formula, symmetry, case, functional, remark, result
Ca3GeTe4, P-43m, -, ML-r2SCAN meta-GGA, -, "κ_L (avg., isotopically pure, 300 K, r2SCAN-BTE) 1.01 W/(m K)"
Cd3AcSb3, R-3, (0001) facet, ML-r²SCAN+rVV10, -, E_surf 0.46 J/m2
Hf8SbAs3O4N4, P3m1, -, ML-r²SCAN+rVV10, -, predicted energy gap 0.00 eV
Sr2MnTaO6, C2/m, -, ML-r²SCAN+U, -, shear modulus μ 76 GPa
In(101) on LiCl(001) (rock salt structure), -, -, ML-r²SCAN+rVV10, this method failed a lab check, ideal work of separation (W_sep) 0.25 J/m2
a-Nb0.9Si0.1O2.45/InGaAs2 interface, -, -, ML-r²SCAN with hybrid band edges, a learned potential made the glass; this method failed a lab check, conduction-band offset ΔE_c (Nb0.9Si0.1O2.45 relative to InGaAs2) 1.44 eV
Ag3Se8, R-3, -, ML-GGA-PBEsol, -, predicted energy gap 0.00 eV
bilayer TbOBr, -, -, ML-r²SCAN+rVV10, this method failed a lab check, interfacial work of separation 0.270 J/m2
RuGa/3C-SiC(100) Schottky contact, -, -, ML-r2SCAN meta-GGA, -, interfacial energy γ 1.33 J/m2
Hg2CdZnS4, I-42m, (110) surface, ML-r²SCAN+rVV10, -, valence band maximum below the vacuum level 6.11 eV
LaCF, C2/m, -, ML-r²SCAN+rVV10, -, shear modulus μ 39.3 GPa
Ga2In3S2, C2/m, (11-2) facet, ML-r²SCAN+rVV10, -, E_surf 0.47 J/m2